{"compound": "La4O4Se2S", "space_group": "Amm2", "system": "calculated at 300 K", "method": "ML-r2SCAN", "phonon thermal conductivity of the isotopically pure crystal [W/m·K]": 4.3}
{"compound": "Sr4Th2AlBiO11", "space_group": "P3", "system": "calculated at 300 K", "method": "ML-r2SCAN", "phonon thermal conductivity of the isotopically pure crystal [W/m·K]": 1.61}
{"compound": "Ba4Li3CaAgO10", "space_group": "P21/m", "system": "calculated at 300 K", "method": "ML-r2SCAN", "phonon thermal conductivity of the isotopically pure crystal [W/m·K]": 1.98}
{"compound": "TlLa(SO4)2", "space_group": "R-3m", "system": "calculated at 300 K", "method": "ML-r2SCAN", "phonon thermal conductivity of the isotopically pure crystal [W/m·K]": 0.83}
{"compound": "CuGa3P2Se2", "space_group": "P-4m2", "method": "ML-r2SCAN", "Tr(κL)/3 of the isotopically pure material at room temperature (BTE, r2SCAN functional) [W/m·K]": 11.9}
{"compound": "Sn2TeS3", "space_group": "C2", "method": "ML-r2SCAN", "Tr(κL)/3 of the isotopically pure material at room temperature (BTE, r2SCAN functional) [W/m·K]": 2.30}
{"compound": "BaCu4TiO(PO4)4", "space_group": "P4212", "system": "calculated at 300 K", "method": "ML-r2SCAN", "phonon thermal conductivity of the isotopically pure crystal [W/m·K]": 2.22}
{"compound": "C7H14MnO12", "space_group": "P-1", "system": "calculated at 300 K", "method": "ML-r2SCAN+U", "phonon thermal conductivity of the isotopically pure crystal [W/m·K]": 1.79}
{"compound": "Ba2RuH6", "space_group": "Fm-3m", "system": "calculated at 300 K", "method": "ML-r2SCAN", "phonon thermal conductivity of the isotopically pure crystal [W/m·K]": 10.4}
{"compound": "Pb3O5", "space_group": "C222", "system": "calculated at 300 K", "method": "ML-r2SCAN+U", "phonon thermal conductivity of the isotopically pure crystal [W/m·K]": 1.49}
{"compound": "BiAlTeO6", "space_group": "P312", "system": "calculated at 300 K", "method": "ML-r2SCAN", "phonon thermal conductivity of the isotopically pure crystal [W/m·K]": 6.7}
{"compound": "Ca15Al3Ga2P15", "space_group": "P-3", "method": "ML-r2SCAN+rVV10", "Tr(κL)/3 of the isotopically pure material at room temperature (BTE, r2SCAN functional) [W/m·K]": 2.43}
{"compound": "Mn2GaBS4", "space_group": "I-4", "method": "ML-r2SCAN", "Tr(κL)/3 of the isotopically pure material at room temperature (BTE, r2SCAN functional) [W/m·K]": 7.3}
{"compound": "AcAuO2", "space_group": "P3121", "method": "ML-r2SCAN", "Tr(κL)/3 of the isotopically pure material at room temperature (BTE, r2SCAN functional) [W/m·K]": 3.12}
{"compound": "Rb3GaS3", "space_group": "C2/m", "method": "ML-r2SCAN+rVV10", "Tr(κL)/3 of the isotopically pure material at room temperature (BTE, r2SCAN functional) [W/m·K]": 0.58}
{"compound": "YRh(BO3)2", "space_group": "R-3", "system": "temperature: 300", "method": "ML-r2SCAN", "Tr(κL)/3 of the isotopically pure material at room temperature (BTE, r2SCAN functional) [W/m·K]": 14.2}
{"compound": "Ba4Ta2Ga2SiO13", "space_group": "P-1", "system": "at 300 K", "method": "ML-r2SCAN+U", "phonon thermal conductivity of the isotopically pure crystal [W/m·K]": 2.82}
{"compound": "Zr2Ir2GaSb", "space_group": "I-42d", "system": "calculated at 300 K", "method": "ML-r2SCAN", "phonon thermal conductivity of the isotopically pure crystal [W/m·K]": 10.9}
{"compound": "Hf2TiN4", "space_group": "R-3m", "system": "temperature: 300", "method": "ML-r2SCAN", "Tr(κL)/3 of the isotopically pure material at room temperature (BTE, r2SCAN functional) [W/m·K]": 4.3}
{"compound": "LuFeTeO6", "space_group": "P-31c", "system": "calculated at 300 K", "method": "ML-r2SCAN+U", "phonon thermal conductivity of the isotopically pure crystal [W/m·K]": 9.2}
{"compound": "Ca6Sn2AsF", "space_group": "Fm-3m", "system": "calculated at 300 K", "method": "ML-r2SCAN", "phonon thermal conductivity of the isotopically pure crystal [W/m·K]": 2.29}
{"compound": "phosphorus trichloride (PCl3)", "space_group": "Pnma", "system": "calculated at 300 K", "method": "ML-r2SCAN+rVV10", "phonon thermal conductivity of the isotopically pure crystal [W/m·K]": 0.68}
{"compound": "BaNiCr(AsO4)2", "space_group": "P-1", "system": "calculated at 300 K", "method": "ML-r2SCAN+U", "phonon thermal conductivity of the isotopically pure crystal [W/m·K]": 2.57}
{"compound": "La3CuAl2O9", "space_group": "P-3m1", "system": "calculated at 300 K", "method": "ML-r2SCAN", "phonon thermal conductivity of the isotopically pure crystal [W/m·K]": 6.4}
{"compound": "BaTiN2", "space_group": "P4/nmm", "system": "at 300 K", "method": "ML-r2SCAN", "phonon thermal conductivity of the isotopically pure crystal [W/m·K]": 9.3}
{"compound": "sodium fluoride (NaF)", "space_group": "Fm-3m", "method": "ML-r2SCAN", "Tr(κL)/3 of the isotopically pure material at room temperature (BTE, r2SCAN functional) [W/m·K]": 12.5}
{"compound": "ZnRh2Se4", "space_group": "Fd-3m", "system": "temperature: 300", "method": "ML-r2SCAN+rVV10", "Tr(κL)/3 of the isotopically pure material at room temperature (BTE, r2SCAN functional) [W/m·K]": 16.2}
{"compound": "Ba7Ge(BO3)6", "space_group": "R-3", "system": "calculated at 300 K", "method": "ML-r2SCAN", "phonon thermal conductivity of the isotopically pure crystal [W/m·K]": 1.23}
{"compound": "Sr2Ca4Zr2Ti4As2O15", "space_group": "P-1", "system": "calculated at 300 K", "method": "ML-r2SCAN", "phonon thermal conductivity of the isotopically pure crystal [W/m·K]": 2.94}
{"compound": "AcCuTe2", "space_group": "Pnma", "system": "calculated at 300 K", "method": "ML-r2SCAN+rVV10", "phonon thermal conductivity of the isotopically pure crystal [W/m·K]": 0.89}
{"compound": "Ca3Ni3SnO8", "space_group": "R-3m", "system": "calculated at 300 K", "method": "ML-r2SCAN+U", "phonon thermal conductivity of the isotopically pure crystal [W/m·K]": 9.1}
{"compound": "MgCr2O(PO4)2", "space_group": "P63", "method": "ML-r2SCAN", "Tr(κL)/3 of the isotopically pure material at room temperature (BTE, r2SCAN functional) [W/m·K]": 4.5}